Estimated by a model fitted to DFT

compound	space group	system	theory	remark	result
4H-SiC	-	Cl on C's site next to Cl on C's site	ML-estimated HSE06	shallow levels aren't counted	+3/+2 charge-state transition energy above the VBM 1.49 eV
monoclinic HfO2	-	P replacing a Hf atom next to Ta at a Hf site	ML-HSE06	shallow levels aren't counted	+2/0 charge-state transition energy above the VBM 3.91 eV
low quartz (SiO2)	-	nearest-neighbour pair of an extra F atom between lattice sites and the K interstitial	estimated HSE06	-	binding energy (Fermi level at the valence band's top) -0.48 eV
diamond cubic Si	Fd-3m	In on the Si site paired with substitutional Zn on the Si sublattice	surrogate HSE06	shallow levels aren't counted	charge transition level (0/-1) below the conduction band minimum 0.63 eV
α-Al2O3	R-3c	Ta on Al's site next to a vacancy of Al	ML-HSE06	shallow levels aren't counted	E_C − ε(0/-1) 6.88 eV
monoclinic ZrO2	-	nearest-neighbour pair of Te occupying one O site and the Zr vacancy	ML-predicted HSE06	shallow levels aren't counted	+2/0 level relative to the VBM 2.19 eV